{"formula": "Sc8CGe3H3", "sg": "R-3m", "xc": "ML-r2SCAN+rVV10", "ε′(633 nm)": 7.5}
{"formula": "KPdSi2", "sg": "Cmcm", "xc": "ML-r²SCAN", "ε′(633 nm)": 1.2}
{"formula": "PtIn6LaCa8", "sg": "C2/m", "xc": "ML-r²SCAN", "ε′(633 nm)": -7.7}
{"formula": "RuCa2Si2", "sg": "P4/mbm", "xc": "ML-r²SCAN", "ε′(633 nm)": 4.2}
{"formula": "Pd2La3B2C3", "sg": "I4/mmm", "xc": "ML-r²SCAN", "ε′(633 nm)": 5.0}
{"formula": "LaCaSr2O4", "sg": "P2/m", "xc": "ML-r²SCAN", "ε′(633 nm)": 0.4}
{"formula": "CuPd2Tl3La3", "sg": "P-62m", "xc": "ML-r²SCAN", "ε′(633 nm)": -4.3}
{"formula": "Sn3Co2In4YCa2", "sg": "R-3m", "xc": "ML-r²SCAN", "ε′(633 nm)": 2.8}
{"formula": "Tl4Te2S", "sg": "Cmmm", "xc": "ML-r²SCAN", "ε′(633 nm)": 9.5}
{"formula": "Pt8PdHo3C3", "sg": "P-1", "xc": "ML-r²SCAN", "ε′(633 nm)": 0.6}
{"formula": "SnGdO", "sg": "P4/nmm", "xc": "ML-r²SCAN", "ε′(633 nm)": -0.3}
{"formula": "Zn6Au6La", "sg": "Immm", "xc": "ML-r²SCAN", "ε′(633 nm)": -15.4}
{"formula": "Ti4Hf3As4", "sg": "Immm", "xc": "ML-r²SCAN", "ε′(633 nm)": 2.1}
{"formula": "In5GaPd6", "sg": "Immm", "xc": "ML-r²SCAN", "ε′(633 nm)": -4.3}
{"formula": "Ca2Au3In", "sg": "Fmmm", "xc": "ML-r²SCAN", "ε′(633 nm)": -7.6}
{"formula": "In2IrBa4", "sg": "Pmm2", "xc": "ML-r²SCAN", "ε′(633 nm)": 0.0}
{"formula": "PdSr2CaRa", "sg": "P4/mmm", "xc": "ML-r²SCAN", "ε′(633 nm)": -5.7}
{"formula": "V12PtZn3", "sg": "Pmmm", "xc": "ML-r²SCAN", "ε′(633 nm)": -6.0}
{"formula": "AlPt5Au4", "sg": "P4/mmm", "xc": "ML-r²SCAN", "ε′(633 nm)": -9.8}
{"formula": "LiCu2", "sg": "Immm", "xc": "ML-r²SCAN", "ε′(633 nm)": -12.3}
{"formula": "Pt8ZnAl3Sc4Y10", "sg": "Amm2", "xc": "ML-r²SCAN", "ε′(633 nm)": -2.4}
{"formula": "CuPdCoHf", "sg": "I-4m2", "xc": "ML-r²SCAN", "ε′(633 nm)": 4.7}
{"formula": "Hf2SbGa", "sg": "Amm2", "xc": "ML-r²SCAN", "ε′(633 nm)": 3.6}
{"formula": "Ti5Sr3", "sg": "Cmcm", "xc": "ML-r²SCAN", "ε′(633 nm)": -2.6}
{"formula": "Al5Yb4Sr", "sg": "P4/mmm", "xc": "ML-r²SCAN", "ε′(633 nm)": -0.6}
{"formula": "CuCoNb", "sg": "Imm2", "xc": "ML-r²SCAN", "ε′(633 nm)": 8.4}
{"formula": "Zn3Rh4", "sg": "R-3", "xc": "ML-r²SCAN", "ε′(633 nm)": -10.4}
{"formula": "MoRh2Zn2", "sg": "Cmmm", "xc": "ML-r²SCAN", "ε′(633 nm)": -4.3}
{"formula": "Rh5Si", "sg": "Cm", "xc": "ML-r²SCAN", "ε′(633 nm)": -18.4}
{"formula": "AgCaSmO", "sg": "R3m", "xc": "ML-r2SCAN+rVV10", "ε′(633 nm)": -4.3}
{"formula": "Al3Cu5Ca2", "sg": "Ibam", "xc": "ML-r²SCAN", "ε′(633 nm)": -15.6}
{"formula": "Au21Bi4Cu3Sr4", "sg": "C2/m", "xc": "ML-r²SCAN", "ε′(633 nm)": -9.3}